Estimates, from a fitted model

Each compound, then its ML-estimated enthalpy of formation [eV/atom]
tetragonal lithium pertechnetate [I41/a] = -1.7
Ca4SbP2SI3 = -1.5
ScInO3 = -2.9
AuS = -0.04
ruthenium oxide RuO = -0.73
Lu4H3C2Br3Cl4 = -1.6
triclinic Ho6As4S9 [P1] = -1.8
vanadium molybdenum oxide V0.73Mo0.27O2 = -2.4